At the ML-HSE06 hybrid DFT level, a Zr_{Y} center in YRbS2 (space group R-3m, #166) (remark: further charges may be stable) shows a transition level above valence band (+1/0) of 2.7 eV.

According to ML-HSE06 hybrid DFT, a Ge_{As} center in Th3As2N2 (space group R-3m, #166) (remark: further charges may be stable) has a transition level above valence band (+1/0) of 0.2 eV.

According to ML-DD-RSH-CAM, a V_{Cu} center in MgCuF6 (space group P-1, #2) (remark: further charges may be stable) has a transition level above valence band (+1/0) of 2.2 eV.

According to ML-PBE0, a Sn_{Ra} center in radium oxide (space group P6_3/mmc, #194) (remark: further charges may be stable) has a transition level above valence band (+1/0) of 2.0 eV.

According to ML-r²SCAN with HSE06 band edges, a V_{O} center in Nb2MgO4 (space group Cc, #9) (remark: further charges may be stable) has a transition level above valence band (+1/0) of 0.3 eV.

At the ML-HSE06 hybrid DFT level, a H_{i} center in ordered Mg0.25Hg0.5Zn0.25Te (space group I-42m, #121) (remark: further charges may be stable) shows a transition level above valence band (+1/0) of 1.2 eV.

According to ML-r²SCAN+rVV10 with HSE06 band edges, a Zr_{Ca} center in MgCaSe2 (space group Pmc2_1, #26) (remark: further charges may be stable) has a transition level above valence band (+1/0) of 2.5 eV.

At the ML-HSE06 hybrid DFT level, a Sb_{Sn} center in stannous monofluorophosphate (space group P2_1/c, #14) (remark: further charges may be stable) shows a transition level above valence band (+1/0) of 3.0 eV.

At the ML-r²SCAN with HSE06 band edges level, a La_{Ag} center in Ag3NSeO3 (space group R3c, #161) (remark: further charges may be stable) shows a transition level above valence band (+1/0) of 1.5 eV.

According to ML-HSE06 hybrid DFT, a F_{S} center in ordered MgSe0.5S0.5 (space group P3m1, #156) (remark: further charges may be stable) has a transition level above valence band (+1/0) of 3.2 eV.

At the ML-HSE06 hybrid DFT level, a H_{i} center in dilanthanum tritelluride (space group C2/m, #12) (remark: further charges may be stable) shows a transition level above valence band (+1/0) of 1.0 eV.

According to ML-r²SCAN with HSE06 band edges, a Zn_{Ag} center in ZnAg2SiSe4 (space group Pmn2_1, #31) (remark: further charges may be stable) has a transition level above valence band (+1/0) of 1.6 eV.